formula, theory, n-type Schottky barrier height [eV]
Bi(0001) on LaPO4(001) (monazite structure), ML-r2SCAN+rVV10 with HSE06 band edges, 3.25
Pd(001) on a ThO2(111) substrate, ML-r2SCAN+rVV10 with HSE06 band edges, 3.06
Mo(110) on a SnO2-terminated BaSnO3(001) substrate, ML-r2SCAN+rVV10 with HSE06 band edges, -0.57
CoAl(110) on a CaO(001) substrate, ML-r2SCAN+rVV10 with HSE06 band edges, 2.87
Pt(001) on a rutile-type TiO2(101) substrate, ML-r2SCAN+rVV10 with HSE06 band edges, 0.95
Pd(001) on a rutile-type TiO2(100) substrate, ML-r2SCAN+rVV10 with HSE06 band edges, 0.47
Sb(0001) on a Zr-terminated CaZrO3(010) substrate, ML-r2SCAN+rVV10 with HSE06 band edges, 3.02
Rh(001) on a LiF(110) substrate, ML-r2SCAN+rVV10 with HSE06 band edges, 6.23
Pb(111) on a LaAlO3(11−20) substrate, ML-r2SCAN+rVV10 with HSE06 band edges, 1.41
RuAl(110) on a ZnTiO3(0001) substrate, ML-r2SCAN+rVV10 with HSE06 band edges, 1.65
Zn(0001) on a ZnF2(100) substrate, ML-r2SCAN+rVV10 with HSE06 band edges, 0.43
Zr(0001) on a La2SiO5(100) substrate, ML-r2SCAN+rVV10 with HSE06 band edges, 1.62
V(110) on a Na2O(111) substrate, ML-r2SCAN+rVV10 with HSE06 band edges, 2.32
Ca(111) on a ThO2(111) substrate, ML-r2SCAN+rVV10 with HSE06 band edges, 1.16
Au(111) on a ZnGa2O4(001) substrate, ML-r2SCAN+rVV10 with HSE06 band edges, 1.74
Bi(0001) on a TeO2(100) substrate, ML-r2SCAN+rVV10 with HSE06 band edges, 1.74